- In<sub>0.4375</sub>Al<sub>0.5625</sub>As<sub>0.25</sub>Sb<sub>0.75</sub>/In<sub>0.3125</sub>Al<sub>0.6875</sub>As<sub>0.5</sub>Sb<sub>0.5</sub> heterostructure (substrate: InAs(001)): ML-HSE06 + spin-orbit coupling (remark: this method failed a lab check) conduction band step from In<sub>0.4375</sub>Al<sub>0.5625</sub>As<sub>0.25</sub>Sb<sub>0.75</sub> to In<sub>0.3125</sub>Al<sub>0.6875</sub>As<sub>0.5</sub>Sb<sub>0.5</sub> -0.03 eV
- In<sub>0.8125</sub>Al<sub>0.1875</sub>As<sub>0.5625</sub>P<sub>0.4375</sub>/Ge heterostructure (substrate: InP(001)): ML-HSE06 + spin-orbit coupling (remark: this method failed a lab check) conduction band step from In<sub>0.8125</sub>Al<sub>0.1875</sub>As<sub>0.5625</sub>P<sub>0.4375</sub> to Ge -0.16 eV
- Al<sub>0.875</sub>Ga<sub>0.125</sub>As<sub>0.5</sub>Sb<sub>0.5</sub>/Cd<sub>0.0625</sub>Zn<sub>0.9375</sub>Se heterostructure (substrate: GaAs(110)): ML-HSE06 + spin-orbit coupling (remark: this method failed a lab check) conduction band step from Al<sub>0.875</sub>Ga<sub>0.125</sub>As<sub>0.5</sub>Sb<sub>0.5</sub> to Zn<sub>0.9375</sub>Cd<sub>0.0625</sub>Se 0.01 eV
- Si/Hg<sub>0.3125</sub>Zn<sub>0.6875</sub>S<sub>0.75</sub>Te<sub>0.25</sub> heterostructure (substrate: Si<sub>0.6875</sub>Ge<sub>0.3125</sub>(001)): ML-HSE06 + spin-orbit coupling (remark: this method failed a lab check) conduction band step from Si to Hg<sub>0.3125</sub>Zn<sub>0.6875</sub>S<sub>0.75</sub>Te<sub>0.25</sub> 0.02 eV